- GaZnCu2Te4 in I-42m, No. 121: ML-r2SCAN+rVV10 formation energy per atom -0.29 eV per atom
- SnZrSc2O6 in P-3c1, No. 165: ML-r2SCAN+rVV10 formation energy per atom -3.22 eV per atom
- La6Se2S3 in C2/m, No. 12: ML-r2SCAN+rVV10 formation energy per atom -2.13 eV per atom
- La2Y2Cu3As3Pt5 in P-6m2, No. 187: ML-r2SCAN formation energy per atom -1.05 eV per atom
- TlLiSe in P4/nmm, No. 129: ML-r2SCAN+rVV10 formation energy per atom -0.88 eV per atom
- Sn3Al4Sr11 in P2_1/m, No. 11: ML-r2SCAN formation energy per atom -0.45 eV per atom
- Au2MgGeS4 in I-42m, No. 121: ML-r2SCAN formation energy per atom -0.47 eV per atom
- Pt9Si2 in Pnma, No. 62: ML-PBEsol formation energy per atom -0.39 eV per atom